Learned estimates of DFT results for materials that may not exist (not simulated directly).

crystal & symmetry & theory & effective hole mass [m₀] \\
\hline
Na2RbPO4 & I-42m & ML-DFT (r2SCAN) & 6.6 \\
SnThBa4O8 & P4/mmm & ML-DFT (r2SCAN) & 1.73 \\
DyY3SiSn2S10 & P-1 & ML-r2SCAN+rVV10 & 1.58 \\
PbAlAsO6 & P-31c & ML-DFT (r2SCAN) & 3.5 \\